Surrogate-model predictions

1. TiIr₃(100) deposited on Zr₅Si₃(101̄0): ML-r2SCAN+rVV10 ideal work of separation (W_sep) 5.9 J m⁻²
2. BaAg₂(011) deposited on TaN(101̄0) [P6̄2m]: ML-r2SCAN+rVV10 ideal work of separation (W_sep) 2.1 J m⁻²
3. NdTe(100) deposited on TaON(111̄): ML-r2SCAN+rVV10 (remark: this method failed a lab check: work of separation) ideal work of separation (W_sep) 1.2 J m⁻²
4. HfH₂(101) deposited on Au(100): ML-r2SCAN+rVV10 ideal work of separation (W_sep) 2.9 J m⁻²
5. Pb(111) on LaB6(111) (calcium hexaboride structure): ML-r2SCAN+rVV10 (remark: this method has passed no lab check, and failed one on pairs that react) separation work 0.8 J m⁻²
6. ZrC(100) deposited on Pd(111): ML-r2SCAN+rVV10 ideal work of separation (W_sep) 3.2 J m⁻²
7. Al₆Ge₅(101̄1) deposited on SrY₂O₄(100): ML-r2SCAN+rVV10 ideal work of separation (W_sep) 1.4 J m⁻²
8. Zr₃O(0001) deposited on NbIr₃(111): ML-r2SCAN+rVV10 ideal work of separation (W_sep) 5.3 J m⁻²
9. MgSe₂(100) deposited on Sr₄As₂O(101): ML-r2SCAN+rVV10 ideal work of separation (W_sep) 0.9 J m⁻²
10. Co₂MnSi(111) deposited on Hf₂Si(001): ML-r2SCAN+rVV10 ideal work of separation (W_sep) 4.6 J m⁻²
11. P63/mmc WS2(0001) on Pnma SrH2(011): ML-r2SCAN+rVV10 ideal work of separation (W_sep) 0.4 J m⁻²
12. Pm-3m Ti3AlN(111) on Fm-3m SrS(100): ML-r2SCAN+rVV10 (remark: this method failed a lab check: work of separation) ideal work of separation (W_sep) 1 J m⁻²
13. V₃B₂(100) deposited on TlAsS₂(001): ML-r2SCAN+rVV10 (remark: this method failed a lab check: work of separation) ideal work of separation (W_sep) 3.3 J m⁻²
14. YB₁₂(110) deposited on CaBr₂(110): ML-r2SCAN+rVV10 (remark: this method failed a lab check: work of separation) ideal work of separation (W_sep) 0.6 J m⁻²
15. rhenium trioxide-structured ReO₃(110) covered by Co(0001): ML-r2SCAN+rVV10 (remark: this method has passed no lab check, and failed one on pairs that react) separation work 1.5 J m⁻²
16. CuAl(101̄) deposited on Ca(111): ML-r2SCAN+rVV10 ideal work of separation (W_sep) 2.1 J m⁻²
17. Ru(0001) on NaTaO3(010) (orthorhombic perovskite structure): ML-r2SCAN+rVV10 (remark: this method failed a lab check: a work of adhesion's change between two substrates) separation work 0.9 J m⁻²
18. Au(110) deposited on TiB₂(101̄1): ML-r2SCAN+rVV10 ideal work of separation (W_sep) 2.9 J m⁻²
19. NiB(111) deposited on LaTe(100): ML-r2SCAN+rVV10 ideal work of separation (W_sep) 1.8 J m⁻²
20. HfH₂(101) deposited on Cu₂ZnSnS₄(100): ML-r2SCAN+rVV10 (remark: this method failed a lab check: work of separation) ideal work of separation (W_sep) 1.7 J m⁻²
21. Mo₃Ga(110) deposited on rhombohedral InSe(0001): ML-r2SCAN+rVV10 (remark: this method failed a lab check: work of separation) ideal work of separation (W_sep) 1.8 J m⁻²
22. Pbcn W2C(111) on I4/mmm Ca2ZnN2(110): ML-r2SCAN+rVV10 (remark: this method failed a lab check: work of separation) ideal work of separation (W_sep) 2.8 J m⁻²
23. Pt₃Si(111̄) deposited on ZrB₂(101̄1): ML-r2SCAN+rVV10 ideal work of separation (W_sep) 3.7 J m⁻²
24. LaS(100) deposited on cubic GeTe(100): ML-r2SCAN+rVV10 (remark: this method failed a lab check: work of separation) ideal work of separation (W_sep) 1.4 J m⁻²